Machine-learning estimates, not calculations

Calculations on a trigonal Ag2F(01-11)/tetragonal CuInSe2(101) junction with ML-estimated r²SCAN+rVV10 (remark: this method failed a lab check: work of separation) yield an interface separation energy of 1.12 J/m².
With ML-estimated r²SCAN+rVV10, we obtain for a kagome CoSn(10-10)/α-BiNbO4(110) junction (remark: this method failed a lab check: work of separation) an interface separation energy of 1.42 J/m².